Within ML-r²SCAN+U, Ba3Co2O8 (space group R-3m) is found to have a pressure derivative of the band gap of -7 meV/GPa. Within ML-r2SCAN, Y3IrGa5O14 (space group P321) is found to have a pressure derivative of the band gap of -2 meV/GPa. Within ML-r²SCAN+rVV10, Cs2Zn3S4 (space group Ibam) is found to have a pressure derivative of the band gap of 92 meV/GPa. Within ML-r²SCAN+U, Bi2Fe2O5 (space group Pna2_1) is found to have a pressure derivative of the band gap of -22 meV/GPa. Tl9GaTi3O12 (space group P21) was studied in ML-r2SCAN, where its pressure derivative of the band gap equals -113 meV/GPa. Within ML-r²SCAN+U, SrTlCoF6 (space group P-31c) is found to have a pressure derivative of the band gap of -137 meV/GPa. InBiTeO6 (space group P3) was studied in ML-r2SCAN, where its pressure derivative of the band gap equals 14 meV/GPa. Within ML-r2SCAN, RbV2O4(ClO3)3 (space group R3) is found to have a pressure derivative of the band gap of -22 meV/GPa. ordered In0.75Al0.25Sb (space group P-43m) was studied in ML-r²SCAN+rVV10, where its pressure derivative of the band gap equals 129 meV/GPa. Within ML-r²SCAN+U, Bi3OF5 (space group P-1) is found to have a pressure derivative of the band gap of -34 meV/GPa. Within ML-r2SCAN, ordered MgSe0.875S0.125 (space group F-43m) is found to have a pressure derivative of the band gap of 85 meV/GPa. Within ML-r2SCAN, LuNb6AlO12 (space group Pnma) is found to have a pressure derivative of the band gap of 3 meV/GPa. Mn2GeF8 (space group I-4m2) was studied in ML-r²SCAN+U, where its pressure derivative of the band gap equals -15 meV/GPa. Within ML-r2SCAN, Ag3KSe2 (space group R32) is found to have a pressure derivative of the band gap of 4 meV/GPa. RaMg2O3 (space group Immm) was studied in ML-r2SCAN, where its pressure derivative of the band gap equals 35 meV/GPa. Within ML-r²SCAN+rVV10, NaGaH4 (space group P4_132) is found to have a pressure derivative of the band gap of -60 meV/GPa.